Machine-learning estimates, not calculations

- LaPt2(110)/LuIr2(100) interface: surrogate r²SCAN+rVV10 work of separation 3.3 J/m²
- Sr2Nb2O7(010)/CdSiAs2(101) interface: surrogate r²SCAN+rVV10 work of separation 0.4 J/m²
- P63/mmc Li3P(0001) on P63/mmc SrCuAs(0001): surrogate r²SCAN+rVV10 work of separation 1.2 J/m²
- BaPbO3(110)/BaMg2As2(0001) interface: surrogate r²SCAN+rVV10 work of separation 1.5 J/m²